Estimated by a model fitted to DFT

Within ML-r2SCAN+rVV10, a film of Bi₂Al₄O₉ (001) on Cu₃NbSe₄ (100) is found to have a work of separation of 0.6 J/m².